Machine-learning estimates, not calculations

crystal  method  remark  work of separation [J/m²]
film of cubic Fe4N (111) on orthorhombic CoGe2 (110)  ML-predicted r2SCAN+rVV10  -  3.85
film of body-centered tetragonal In (101) on hexagonal PrBr3 (10-10)  ML-predicted r2SCAN+rVV10  this method failed a lab check: work of separation  0.23
film of monoclinic TaSb2 (001) on orthorhombic NiGe (011)  ML-predicted r2SCAN+rVV10  -  2.66
film of monoclinic HfS3 (001) on cubic TbNiSb (110)  ML-predicted r2SCAN+rVV10  -  1.3